Learned estimates of DFT results (not simulated directly):

We ran ML-HSE06 on Na2SrTa2O7 (I4/mmm) and found that its reflectance R (hν < Eg) is 0.101.